| Formula | Space group | Functional | Remark | top zone-centre optical mode [cm⁻¹] |
|---|---|---|---|---|
| triclinic Au₅LaS₄ | P1̄, triclinic | ML-DFT-r2SCAN | without LO-TO splitting | 370 |